Machine-learning estimates, not calculations

crystal	theory	remark	work of separation [J m⁻²]
SnF₄(001) [I4/mmm]/SrMg₂Bi₂(0001) [P3̄m1]	estimated r2SCAN+rVV10	-	0.9
Pt₂B(0001) [P6₃/mmc]/C(100) [Fd3̄m]	estimated r2SCAN+rVV10	this method failed a lab check: work of separation	3.9
V₂AlC(0001) [P6₃/mmc]/Ta₅N₆(0001) [P6₃/mcm]	estimated r2SCAN+rVV10	-	2.8
SmRh(100) [Pm3̄m]/BP(110) [F4̄3m]	estimated r2SCAN+rVV10	this method failed a lab check: work of separation	3.2
Cr₂AlC(0001) [P6₃/mmc]/AcH₂(111) [Fm3̄m]	estimated r2SCAN+rVV10	-	2.2
Pt₂Ge(101̄0) [P6̄2m]/YbSi₂(112̄1) [P6/mmm]	estimated r2SCAN+rVV10	-	3.2
PdCu₃(100) [Pm3̄m]/Ta₂B(001) [I4/mcm]	estimated r2SCAN+rVV10	-	4.7
Sb(0001) [R3̄m]/Dy(0001) [P6₃/mmc]	estimated r2SCAN+rVV10	-	1.5
Fd-3m YIr2(110) on Fd-3m MgSc2S4(110)	estimated r2SCAN+rVV10	this method failed a lab check: work of separation	2.2
WB(112) [I4₁/amd]/MgPd(110) [Pm3̄m]	estimated r2SCAN+rVV10	-	2.8
F-43m BAs(110) on I41/amd ScPO4(100)	estimated r2SCAN+rVV10	-	0.3
ScGe₂(021) [Cmcm]/ZrSi₂(010) [Cmcm]	estimated r2SCAN+rVV10	-	2.9